Rough figures, taken from calculations and perturbed at random.

The approximate HSE06 functional places the (0/-) defect level above the top of the valence band for Al on Ga's site next to C on N's site in wurtzite GaN (P63mc) at about 0.18 eV.
What does approximate r2SCAN give for the (2-/3-) defect level above the top of the valence band of a hafnium vacancy neighboring an oxygen vacancy in monoclinic hafnium oxide? 4.32 eV.
In approximate HSE06, the (0/-) defect level above the top of the valence band associated with an oxygen-on-nitrogen substitution neighboring an oxygen-on-nitrogen substitution in h-boron nitride (P63/mmc) is about 4.8 eV.
The approximate PBE0 data give the (2+/+) defect level above the top of the valence band for an oxygen vacancy in monoclinic ordered Hf0.5Zr0.5O2 (Pc, ordered alloy phase) as about 4.60 eV.
Checked the approximate PBE0 (-/2-) defect level above the top of the valence band for C on Si's site next to Sn on Si's site in alpha-quartz SiO2 (P3221) (remark: the host may rearrange around C_Si–Sn_Si(-1); the host may rearrange around C_Si–Sn_Si(-2)) and got 6.1 eV.
When an aluminum-on-gallium substitution neighboring a carbon-on-gallium substitution in hexagonal gallium nitride is treated with approximate r2SCAN, the (2+/+) defect level above the top of the valence band is about -0.6 eV.
Note on a substitutional gallium impurity neighboring the nickel interstitial in diamond cubic silicon: (0/-) defect level above the top of the valence band with approximate HSE06 is about 0.60 eV.
